Note: every value here is a machine-learned estimate of the named method's result; none was calculated or measured. Some random noise has been added.

Note that the estimated HSE06 hybrid DFT complex binding energy (neutral defects, positive = bound) for a vacancy of O next to Au on Mg's site in MgO (Fm-3m) is about 6.4 eV.
The short answer is that the estimated r2SCAN meta-GGA bulk-to-interface segregation energy for the F_i defect at the buried interface of Ir (fcc)-covered Si(110) (remark: an idealized interface) is -1.5 eV.
The value we adopt for the estimated r2SCAN meta-GGA relaxed work of separation (cost per unit area of detaching the film, with the impurity on the more favourable face) of a layer of Tl(0001) on a substrate of TaN-terminated TaN(11-21) (ε-TaN structure) with 1.30 ML of Al sandwiched between them (remark: not checked against measurements) is 0.94 J/m2.
Within estimated r2SCAN meta-GGA, the solute segregation energy (energy with the dopant at its preferred interface site less that with it in the semiconductor) for a single Te atom replacing Ge at the interface of Ge(001) with an overlayer of V5Si3 (relaxed from COD 1539602) (remark: an idealized interface) comes to -2.71 eV.
Turning to Pd(111) on Zr-terminated ZrB2(0001) (aluminium diboride type) with 3.3 atoms/nm² of C trapped beneath the film (remark: not checked against measurements), the estimated r2SCAN meta-GGA relaxed work of adhesion amounts to 4.5 J/m2.
The capture energy (drop in energy on adding one neutral interstitial to the neutral cluster) obtained with estimated HSE06 hybrid DFT for the Co interstitial held at the Bi4V complex in diamond-cubic germanium (Fd3̄m) is 0.7 eV.
Method: estimated r2SCAN meta-GGA; property: separation energy per unit area (after relaxation, impurity kept on the side that minimizes the energy); structure: the Ag(111)-on-TiN(110) (rock salt type) interface carrying Al at 8.6 atoms per nm² (remark: not checked against measurements); value: 2.10 J/m2.
The predicted E<sub>b</sub> (neutral defects, energy released on pairing) for the complex formed by F at an interstitial site and Hf at an interstitial site (F<sub>i</sub>–Hf<sub>i</sub>) in zinc-blende ZnSe (F-43m, cubic), using estimated HSE06 hybrid DFT, is 3.2 eV.
The energy of segregation (dopant at the optimal interface site minus dopant in the semiconductor) that estimated r2SCAN meta-GGA assigns to As occupying one Si site located at the Si(111)/LaGe boundary (remark: an idealized interface) is -1.37 eV.
The entry for the Pb(111)/Al-terminated Ti2AlC(0001) (211 MAX type) boundary decorated with 2.8e14 atoms/cm² of P (remark: this method has passed no lab check, and failed one on pairs that react) records the estimated r²SCAN+rVV10 relaxed adhesion energy (work per area to split the interface, minimized over which surface keeps the impurity) as 0.75 J/m2.
For an interstitial Mn atom at the amorphous La2O3/Si(001) interface (remark: an idealized interface; a learned potential made the glass), estimated r2SCAN meta-GGA gives the segregation energy (final minus initial energy as the dopant leaves the semiconductor interior for the best interface site) as 0.1 eV.
